Machine-learning estimates, not calculations

| compound | space group | case | theory | result |
|---|---|---|---|---|
| β-Ga2O3 | - | nearest-neighbour pair of Li on the Ga sublattice and Nb occupying one Ga site | ML-predicted HSE06 | charge-conserving binding energy for Li_Ga(-2) + Nb_Ga(+1) → Li_Ga–Nb_Ga(-1) 1.14 eV |
| 4H-silicon carbide | - | defect pair of vanadium substituting for silicon and niobium substituting for silicon | surrogate hybrid DFT (HSE06) | binding energy (positive if they attract) (Nb_Si(0) + vanadium_Si(0) → Nb_Si–vanadium_Si(0)) 0.79 eV |
| α-quartz SiO2 | - | nearest-neighbor pair of a N atom occupying an O site and substitutional Cd on the Si sublattice | surrogate HSE06 | binding energy for all-neutral constituents 2.77 eV |
| monoclinic HfO2 | P21/c | Y on Hf's site next to interstitial Li | ML-HSE06 | binding energy for E_F pinned at the conduction band's bottom -0.02 eV |
| Hf0.5Zr0.5O2 in hafnia's polar orthorhombic form, with Hf and Zr in alternate (001) planes | - | B_Zr-In_Hf complex | ML-HSE06 | charge-conserving binding energy for B_Zr(-3) + In_Hf(-1) → B_Zr–In_Hf(-4) -0.06 eV |
| wurtzite ZnO | - | Nb on Zn's site next to P on Zn's site | ML-HSE06 | binding energy (positive if they attract) (Nb_Zn(+1) + P_Zn(+1) → Nb_Zn–P_Zn(+2)) -0.12 eV |
| InGaZnO4 | P2/m | substitutional hafnium on the indium sublattice next to scandium substituting for zinc, an ordered alloy | ML-estimated HSE06 | complex binding energy for total charge +2 -0.12 eV |
| monoclinic ZrO2 | - | substitutional As on the O sublattice paired with a Cl atom occupying an O site | ML-HSE06 | binding energy (positive if they attract) (As_O(-1) + Cl_O(-1) → As_O–Cl_O(-2)) 0.54 eV |
| wurtzite GaN | - | Li-on-Ga substitution next to the Re_Ga substitutional defect | ML-estimated HSE06 | pair binding energy for a Fermi level at mid-gap 2.17 eV |
| silicon | - | Pt-on-Si substitution and the Cr_i defect side by side | ML-HSE06 | neutral binding energy 1.62 eV |
| wurtzite AlN | - | C on the N sublattice directly beside W at a site normally held by Al | ML-estimated HSE06 | binding energy (positive if they attract) (C_N(-1) + W_Al(+1) → C_N–W_Al(0)) 1.44 eV |
| 2H-WSe2 | P63/mmc | Re on W's site next to interstitial vanadium (V, which isn't a vacancy) | ML-HSE06 | Eb for Re_W⁺ + vanadium_i⁺ ⇌ (Re_W-vanadium_i)²⁺ (positive if bound) 0 eV |
| alpha-quartz GeO2 | - | P_O substitutional defect with C on the Ge sublattice as its nearest neighbour | ML-HSE06 | binding energy with pair and constituents neutral 1.74 eV |
| zinc-blende ZnTe | - | calcium replacing a zinc atom next to fluorine at a tellurium site | ML-HSE06 | binding energy in the neutral charge state 0.81 eV |
| zinc-blende InP | F-43m | K occupying one In site and Ag substituting for In on neighbouring sites | surrogate HSE06 | binding energy (positive if they attract) (Ag_In(-1) + K_In(-1) → Ag_In–K_In(-2)) 0.36 eV |
| h-BN | - | missing B atom next to an extra, interstitial N atom | surrogate HSE06 | complex binding energy with E_F at the conduction band's bottom -1.28 eV |
| rhombohedral LaAlO3 | - | nearest-neighbour configuration of the In-on-Al substitution and the W-on-Al substitution | ML-estimated HSE06 | fixed-charge binding energy for In_Al(0) + W_Al(+2) → In_Al–W_Al(+2) 0.06 eV |
| β-Si3N4 | - | C on the Si sublattice directly beside Zr on the Si sublattice | ML-HSE06 | binding energy of the +1 complex 1.03 eV |
| bixbyite In2O3 | - | Be on In's site next to Ga on In's site | ML-estimated HSE06 | fixed-charge binding energy for Be_In(0) + Ga_In(0) → Be_In–Ga_In(0) 0.12 eV |
| SiGe, ordered as zinc blende (the real alloy is random) | - | complex of boron substituting for germanium and tin in place of one silicon atom | estimated HSE06 | defect-pair binding energy for B_Ge(-1) + Sn_Si(0) → B_Ge–Sn_Si(-1) 0.2 eV |
| corundum (Al2O3) | - | Ba_Al-Mn_Al complex | ML-predicted HSE06 | binding energy for Ba_Al(-1) + Mn_Al(-2) → Ba_Al–Mn_Al(-3) -0.49 eV |
| bixbyite Y2O3 | - | nearest-neighbour pair of the As_O substitutional defect and Sn occupying one Y site | ML-HSE06 | binding energy associated with As_O(+3) + Sn_Y(+1) → As_O–Sn_Y(+4) 0.3 eV |
| tungstenite (WS2) | P63/mmc | Hf replacing a W atom next to interstitial Cr | surrogate HSE06 | complex binding energy for total charge 0 2.2 eV |
| hexagonal La2O3 | - | nearest-neighbour configuration of S at a site normally held by O and P on the O sublattice | ML-HSE06 | binding energy of the +7 complex 0.53 eV |